Approximate values from a learned model for possibly hypothetical materials (not calculations).

Li2HgSnTe2Se2 (R3m) by ML-r²SCAN => estimated band-gap energy 0.0 eV
CsMnMoO4F (C2/c) by ML-r²SCAN => estimated band-gap energy 2.4 eV